Nb$_4$ZnC$_2$P (space group #189) was studied in ML-DFT (r2SCAN), where its heat of formation equals -0.67 eV/atom.